Estimates, from a fitted model

# ML-estimated nanoindentation hardness [GPa]; ML-estimated highest Raman-active frequency [cm⁻¹]; ML-estimated thermal conductivity [W/(m K)]
AlN$_3$Zr$_4$: 2.82 540 10.5
nickel monoiodide (Pm$\bar{3}$m, cubic): 1.43 210 16.7
Zr0.91Ti0.09O2: 10.6 760 3.91
Hf0.36Zr0.64O2: 10.3 780 5.4
Nb2SiN: 7.0 580 30.9
Er$_5$Fe$_2$B$_6$: 11.8 640 4.26
FeAlNiY: 5.8 300 12.6
HfPt$_2$C$_3$: 10.3 1000 15.0
HoAl$_2$Sn$_2$: 2.63 300 32.2
Ti$_{0.65}$Zr$_{0.35}$B$_2$: 25.0 860 98
CaPt2Bi2: 2.59 170 15.9
Sr$_5$Co$_6$O$_{14}$: 6.0 680 3.40
Mg2C (Fm-3m): 8.4 400 20.4
Ir$_{3.76}$Tc$_{0.24}$O: 7.6 410 17.5
K$_4$SnO$_3$: 1.56 510 1.62
CaRh$_3$: 2.67 260 29.3
TiN$_{0.912}$C$_{0.048}$: 22.0 620 52
EuCeAgO$_3$: 5.2 470 2.08
TaNbMoTi: 3.92 270 29.9
HoVB4: 21.3 880 13.1
Ti$_{0.69}$W$_{0.31}$C: 34.3 700 26.5
Y2.98Gd0.02Al5O12: 16.3 870 10.4
ScHS$_4$O$_{12}$: 3.24 1900 2.35
Ru$_{0.99}$Au$_{0.01}$As$_2$: 8.9 320 14.2